Machine-learning estimates, not calculations

ML-predicted r2SCAN+rVV10 run on CaZnF4(001) (I41/a) on GeSe(001) (Pnma) finished: work of separation = 0.27 J/m²